Rough figures, taken from calculations and perturbed at random

At the approximate HSE06 level, the Al_In-Ga_In pair in bixbyite In2O3 shows a complex binding energy with E_F at the conduction band's bottom of -0.32 eV.
According to approximate HSE06, the P_N-S_N pair in wurtzite GaN has a binding energy (positive if they attract) (between neutral defects) of 0.3 eV.
At the approximate HSE06 level, magnesium substituting for indium next to magnesium substituting for indium in ZB InP (remark: the host may rearrange around Mg_In–Mg_In(0)) shows a pair binding energy (Mg_In(-1) + Mg_In(-1) + 2 h⁺ → Mg_In–Mg_In(0)) of -0.13 eV.
At the approximate HSE06 level, a vacancy on the As site beside a Zn atom occupying a Ga site in zinc-blende GaAs (remark: v_As can rearrange into a lower defect) shows an association energy for Zn_Ga(-1) + v_As(+1) → Zn_Ga–v_As(0) of 0.72 eV.
According to approximate HSE06, the Cl_O-F_O complex in monoclinic ZrO2 (remark: the host may rearrange around Cl_O(+3)) has a pair binding energy for a Fermi level at the host's own trapped hole's level of -0.42 eV.
According to approximate HSE06, C on N's site next to interstitial H in bulk hexagonal BN has a binding energy of the neutral pair of 3.93 eV.
According to approximate HSE06, substitutional As on the Si site next to a single Ge atom replacing Si in silicon has a binding energy (positive if they attract) (As_Si(+1) + Ge_Si(0) → As_Si–Ge_Si(+1)) of -0.1 eV.
According to approximate HSE06, the nearest-neighbour configuration of an interstitial H atom and the Si-on-Ga substitution in crystalline InGaZnO4, with Ga and Zn ordered in rows has a binding energy (positive if they attract) (between neutral defects) of 0.2 eV.
At the approximate HSE06 level, Ge replacing a Ga atom next to substitutional In on the Ga sublattice in β-Ga2O3 (C2/m) shows a binding energy (positive if they attract) (Fermi level at the host's own trapped hole's level) of -0.22 eV.
At the approximate HSE06 level, the O monovacancy with the Hf-on-La substitution as its nearest neighbour in hexagonal La2O3 (remark: a level of Hf_La(0) may be missing) shows a binding energy in the neutral charge state of 0.11 eV.
At the approximate HSE06 level, Hf occupying one Y site adjacent to the F-on-O substitution in cubic Y2O3 (Ia-3) shows a charge-conserving binding energy for F_O(-1) + Hf_Y(-1) → F_O–Hf_Y(-2) of 0.51 eV.
At the approximate HSE06 level, the nearest-neighbour configuration of the Ca_Hf substitutional defect and substitutional Al on the Hf site in monoclinic HfO2 (P21/c) (remark: the host may rearrange around Al_Hf–Ca_Hf(0); the host may rearrange around Ca_Hf(0)) shows a neutral-state association energy of 0.87 eV.